Approximate values: calculated results with some random noise added.

In this work, the binding energy of the complex ((B_N–Va_N)[-] from B_N[-] + Va_N[0], > 0 is attractive) for a B–vacancy defect pair (B_N–Va_N) in h-BN (remark: B_N–v_N(-1) has rearranged away from the named sites) at the approximate PBE0 level is 2.30 eV.
Method: approximate HSE06 hybrid DFT; property: binding energy of the complex (Fermi level at the host's own trapped hole's level, > 0 is attractive); structure: an Al–vacancy defect pair (Al_Ge–Va_O) in α-quartz GeO₂ (P3₁21) (remark: a lower state of Al_Ge–v_O(+2) may be missing); value: 0.1 eV.
If you need the binding energy of the complex ((S_As–Se_As)[2+] from S_As[+] + Se_As[+], > 0 is attractive) for a S–Se defect pair (S_As–Se_As) in zinc-blende GaAs (F-43m), approximate HSE06 hybrid DFT gives -0.25 eV.
This section concerns C on O's site next to P on Si's site in alpha-quartz SiO2 (P3221), whose binding energy of the complex ((C_O–P_Si)[+] from C_O[0] + P_Si[+], > 0 is attractive) in approximate HSE06 hybrid DFT is 0.63 eV.
According to approximate HSE06 hybrid DFT, the binding energy of the complex ((B_Si–Pt_Si)[0] from B_Si[-] + Pt_Si[+], > 0 is attractive) for a B–Pt defect pair (B_Si–Pt_Si) in c-Si equals about 0.89 eV.
According to approximate r2SCAN meta-GGA, the binding energy of the complex ((Fᵢ–Hᵢ)[0] from Fᵢ[-] + Hᵢ[+], > 0 is attractive) for a F–H defect pair (Fᵢ–Hᵢ) in zinc-blende SiGe (F-43m, an ordered alloy) (remark: F_i can rearrange into a lower defect) equals 1.35 eV.
Our approximate HSE06 hybrid DFT estimate of the binding energy of the complex (Fermi energy at the conduction band edge, > 0 is attractive) for F on O's site next to a vacancy of Ge in rutile GeO2 (P42/mnm) (remark: F_O–v_Ge can rearrange into a lower defect; v_Ge(-4) may not be converged; v_Ge can rearrange into a lower defect) is 2.69 eV.
Density functional theory with approximate HSE06 hybrid DFT puts the binding energy of the complex ((C_Si–C_Si)[2-] from C_Si[0] + C_Si[0] + 2 e⁻, > 0 is attractive) for C on Si's site next to C on Si's site in diamond cubic Si (Fd-3m) at about -1.19 eV.
